Surrogate-model predictions

| Formula | Space group | System | Functional | Remark | Result |
|---|---|---|---|---|---|
| zinc-blende GaAs | - | Li at a site normally held by Ga directly beside one Cu atom in place of a host Ga atom | surrogate HSE06 | - | binding energy (positive if they attract) (Cu_Ga(-1) + Li_Ga(-1) → Cu_Ga–Li_Ga(-2)) 0.13 eV |
| α-Al2O3 | R-3c | first-neighbour pair formed by the H interstitial and substitutional Mn on the Al site | ML-predicted HSE06 | shallow levels aren't counted | transition level for +2/+1 relative to the VBM 1.63 eV |
| GeO2 | - | diffusing Fe interstitials, q = +1, α-quartz | ML-HSE06 | - | activation energy for migration 0.2 eV |
| HfZrO4 | Pc | Te on O's site next to W on Hf's site, an ordered alloy | surrogate HSE06 | shallow levels aren't counted | transition level above valence band (+6/+4) 0.96 eV |
| wurtzite ZnO | - | substitutional Cu on the Zn sublattice next to a Na_i interstitial | ML-predicted HSE06 | - | binding energy associated with Cu_Zn(0) + Na_i(+1) → Cu_Zn–Na_i(+1) 0.18 eV |
| m-HfO2 | - | nearest-neighbor pair of Sr at a Hf site and a Cu_Hf substitution | ML-estimated HSE06 | shallow levels aren't counted | location of ε(-3/-4) above the valence band edge 2.73 eV |
| wurtzite AlN | - | P replacing an Al atom paired with an extra, interstitial N atom | ML-HSE06 | - | defect-pair binding energy for P_Al(+2) + N_i(-1) → P_Al–N_i(+1) 2.5 eV |
| zinc-blende GaP | - | extra Li atom between lattice sites directly beside Te occupying one P site | ML-HSE06 | - | binding energy (positive if they attract) (between neutral defects) -0.2 eV |
| cubic Y2O3 | Ia-3 | S on the O sublattice next to N at an interstitial site | ML-predicted HSE06 | shallow levels aren't counted | E(+5/+4) − E_VBM 0.62 eV |
| beta-Ga2O3 | C2/m | interstitial O next to interstitial vanadium (V, which isn't a vacancy) | ML-predicted HSE06 | - | E_b for O_i× + vanadium_i• ⇌ (O_i-vanadium_i)• (energy cost of separating the pair) 2.23 eV |
| zinc-blende InP | - | As atom occupying an In site next to a B_In substitution | ML-HSE06 | shallow levels aren't counted | ε(+1/0) above the valence band maximum 0.85 eV |
| rutile SnO2 | P42/mnm | antimony replacing a tin atom paired with strontium at a tin site | ML-estimated HSE06 | - | binding energy of the -1 complex 0.97 eV |
| 4H-SiC | - | Ti-on-Si substitution directly beside the Pt_C substitutional defect | ML-HSE06 | - | energy released by the reaction Pt_C(0) + Ti_Si(0) → Pt_C–Ti_Si(0) 0.99 eV |
| zinc-blende GaSb | F-43m | nearest-neighbour configuration of In occupying one Ga site and the N interstitial | ML-predicted HSE06 | shallow levels aren't counted | transition level above valence band (+1/-1) 0.18 eV |
| TiO2 | - | Ti-site As with an adjacent Ti vacancy in charge state -3, rutile | estimated HSE06 | - | energy barrier for diffusion (excluding formation) 1.91 eV |
| monoclinic ZrO2 | - | arsenic in place of one zirconium atom paired with a calcium atom occupying a zirconium site | ML-predicted HSE06 | shallow levels aren't counted | transition level above valence band (-1/-3) 3.56 eV |
| zinc-blende SiGe | F-43m | In_Si-K_i complex, an ordered alloy | ML-estimated HSE06 | - | complex binding energy with E_F at the valence band's top 0.46 eV |
| α-quartz SiO2 | P3221 | vacancy left by a missing Si atom next to the K_i defect | ML-HSE06 | shallow levels aren't counted | ε(-1/-2) − E_V 4.85 eV |
| rhombohedral LaAlO3 | - | Co in interstitial configuration [+1] | surrogate HSE06 | - | kinetic barrier to long-range diffusion 2.04 eV |
| InGaZnO4 | P2/m | substitutional Ge on the Ga site directly beside Sc at a site normally held by In, an ordered alloy | ML-estimated HSE06 | - | binding energy (positive if they attract) (Fermi level at the valence band's top) 0 eV |
| bulk 2H-MoS2 | - | Be_i interstitial beside Si replacing a S atom | ML-estimated HSE06 | shallow levels aren't counted | location of ε(+1/0) above the valence band edge 0.3 eV |
| zinc-blende AlAs | F-43m | first-neighbour pair formed by P substituting for As and N on the As sublattice | ML-predicted HSE06 | - | E_B (neutral) 0 eV |
| bixbyite In2O3 | - | niobium replacing an indium atom next to a sulfur atom occupying an oxygen site | surrogate HSE06 | - | pair binding energy at total charge +4 -1.12 eV |
| bulk 2H-WS2 | - | Te_S substitution beside an Al_W substitution | ML-predicted HSE06 | - | pair binding energy at total charge -2 0.21 eV |